Properties predicted by machine learning for possibly hypothetical materials.

With ML-RPBE, we obtain for a (20-21)-oriented Ti₇B₅S₄ surface in P-6 an E_ad of H using RPBE of -0.89 eV.
With ML-DFT (r2SCAN), we obtain for Ra₂Be₃Zn₆NiO₁₂ in P2 a shear modulus of 51 GPa.
With ML-r2SCAN+rVV10 with HSE06 band edges, we obtain for P3221 SiO2(01-11) on Pnma SiC(001) a VBO (SiO₂ − SiC) of -3.07 eV.
Calculations on Li₂UBr₈ in I4/mmm with ML-DFT (r2SCAN) yield an effective hole mass of 2.64 m_0.
Calculations on CaZnF₄(101) [I4₁/a] on a SrN₂O₆(100) [Pa-3] substrate with ML-r2SCAN+rVV10 with HSE06 band edges yield a VBO (CaZnF₄ − SrN₂O₆) of -0.77 eV.
Calculations on Y₃Ga₄Au₂ in C2/m with ML-DFT (r2SCAN) yield a plasma energy of 3.57 eV.
With ML-r2SCAN+rVV10, we obtain for the (311) surface of MgNbRuAl in F-43m an ionization energy of 3.79 eV.
With ML-DFT (r2SCAN), we obtain for Nb₂Cd₅Sn₄Rh₃ in P-42₁m a shear modulus of 39.1 GPa.
Calculations on amorphous silicon zirconium magnesium oxynitride (Si₀.₆₇Zr₀.₂₁Mg₀.₁₂O₁.₇₄₂N₀.₀₉₂) with ML-DFT (r2SCAN) (remark: a learned potential made the glass) yield a total dielectric constant (electronic + ionic) of 7.24.
With ML-RPBE, we obtain for the (201) surface of Y4OTe3 in Cmmm an E_ad of H using RPBE of -0.63 eV.
With ML-DFT (r2SCAN), we obtain for a (2 2 -3)-oriented C₇H₇MnN₇O surface in Cc an ionization energy of 4.89 eV.
With ML-hybrid DFT (HSE06), we obtain for the (211) surface of AgHg2PO4 in Pbam (from the bulk band edges) an ionization energy of 6.69 eV.
With ML-r2SCAN+U+rVV10, we obtain for K3Mo2Cl9 in P63/m an effective hole mass of 5.9 m_0.
Calculations on a Si₀.₀₉₃₇₅Ge₀.₉₀₆₂₅/ZnS₀.₆₈₇₅Se₀.₁₂₅Te₀.₁₈₇₅ heterostructure, pseudomorphic on Si₀.₁₅₆₂₅Ge₀.₈₄₃₇₅(001) with ML-HSE06 with spin–orbit coupling (remark: this method failed a lab check) yield a CBO (ZnS₀.₆₈₇₅Se₀.₁₂₅Te₀.₁₈₇₅ − Si₀.₀₉₃₇₅Ge₀.₉₀₆₂₅) of 0.05 eV.
With ML-DFT (r2SCAN), we obtain for Sc₄GaPr₂S in P-6m2 a plasma energy of 2.01 eV.
Calculations on Y3ScZn4 in R-3m with ML-DFT (r2SCAN) yield a shear modulus of 40.5 GPa.